Surrogate-model predictions

We ran estimated HSE06 on Ta on Hf's site next to interstitial Cu in monoclinic HfO2 (P21/c) and found that its charge-conserving binding energy for Ta_Hf(0) + Cu_i(-1) → Ta_Hf–Cu_i(-1) is 0.52 eV.